Source of all values: a machine-learned model estimating the named method's output, not calculations or measurements. Some random noise has been added.

For reference, the estimated HSE06 pair binding strength (energy by which the neutral pair lies below its separate neutral constituents) for the nearest-neighbour pair of the As_O substitutional defect and Se substituting for O in SiO2 is about 0.5 eV.
In estimated HSE06, the binding energy (separated minus paired, all defects neutral) associated with a defect pair in Y2O3 with Ru on the Y sublattice next to an extra Zr atom between lattice sites is 5.50 eV.
Checked the estimated HSE06 binding energy (energy released when two neutral defects form a neutral pair) for SnO2 (P42/mnm) with interstitial Li sitting right next to substitutional Na on the Sn site and got about 3.3 eV.
Note that the estimated HSE06 pair dissociation energy (energy needed to split the neutral pair into isolated neutral defects) for substitutional Te on the O site directly beside the S interstitial in MgO is 0.6 eV.
The estimated HSE06 value of the defect-defect binding energy for Cu2O containing H on the O sublattice and one Ru atom in an interstitial position as nearest neighbours (remark: all defects neutral) is about 2.1 eV.
Evaluating the defect-pair binding energy for an interstitial Fe atom with substitutional P on the Sr site as its nearest neighbour in tetragonal SrTiO3 (remark: all defects neutral) with estimated HSE06 gives about 2.8 eV.
Estimated HSE06 predicts the association energy (energy released on pairing, with all species neutral) for a single Si atom replacing O paired with H occupying one O site at nearest-neighbour distance in anatase TiO2 to be -0.7 eV.
Method: estimated HSE06; property: neutral complex binding energy; structure: the F_O substitutional defect adjacent to the Mo_i defect in BeO; value: -1.0 eV.
